Surrogate-model predictions for real and hypothetical materials (not first-principles results):

tetragonal Pr₄TeO₅ (space group I4̄) / ML-HSE06 (remark: 4f levels left out) / estimated band-gap energy: 2.8 eV
Mg15CdTe8S8 (space group C2) / ML-HSEsol / estimated band-gap energy: 3.1 eV
Ba2AgBiTe (space group P63/mmc) / ML-HSE06 / estimated band-gap energy: 0.7 eV
monoclinic NaCa(SN₄)F·2H₂O (space group P2₁/m) / ML-HSE06 / estimated band-gap energy: 5.8 eV
HgSnSe (space group R3m) / ML-HSE06 / estimated band-gap energy: 0.6 eV
monoclinic Al₆Ni₅Bi₂Te₃O₂₃ (space group C2/c) / ML-HSE06 / estimated band-gap energy: 3.7 eV
Cu4Al4Si7P12Se4 (space group P-4) / ML-HSE06 / estimated band-gap energy: 1.7 eV
triclinic C₂₄H₁₆Cd₂N₁₄O₆ (space group P1̄) / ML-HSE06 / estimated band-gap energy: 3.1 eV
tetragonal TiSbGa₂ (space group P4₂/mnm) / ML-HSE06 / estimated band-gap energy: 0.0 eV
monoclinic Rb₂Bi₂PaS₆ (space group C2/m) / ML-G0W0 with spin-orbit coupling / estimated band-gap energy: 1.7 eV
orthorhombic Sc₈RuV₇O₃₂ (space group Cmc2₁) / ML-G0W0 with spin-orbit coupling / estimated band-gap energy: 2.6 eV
As7Ti3O24 (space group P1) / ML-HSE06 / estimated band-gap energy: 2.0 eV
C8H16Cl5TaO2 (space group P-1) / ML-HSE06 / estimated band-gap energy: 4.0 eV
ZnSc5GaLa4O16 (space group P2/m) / ML-HSE06 / estimated band-gap energy: 5.2 eV
tetragonal LiTlMgF₆ (space group P4/mmm) / an ML model of an optimally tuned hybrid with spin-orbit coupling / estimated band-gap energy: 7.8 eV
orthorhombic RbPtPo (space group Pmma) / ML-HSE06 / estimated band-gap energy: 0.0 eV
monoclinic B₂H₄AgN₅O₅ (space group Cc) / ML-HSE06 / estimated band-gap energy: 4.3 eV
alpha-gallium germanium telluride / ML-DD-r2SCANH with spin-orbit coupling / estimated band-gap energy: 0.9 eV
monoclinic W₂O₃F₄ (space group C2/m) / ML-HSE06 / estimated band-gap energy: 0.1 eV
orthorhombic PbZnPdSe₃ (space group P2₁2₁2₁) / ML-HSE06 / estimated band-gap energy: 1.2 eV
orthorhombic BaHg₃ZnTe₅ (space group P2₁2₁2₁) / ML-HSE06 / estimated band-gap energy: 1.1 eV
monoclinic CuInTeS (space group Cc) / ML-HSE06+D3 / estimated band-gap energy: 1.2 eV
monoclinic Rb₂SrThS₄ (space group P2/m) / ML-HSE06 / estimated band-gap energy: 3.3 eV
CaTi2N3 (space group P63/mmc) / ML-HSE06 / estimated band-gap energy: 0.0 eV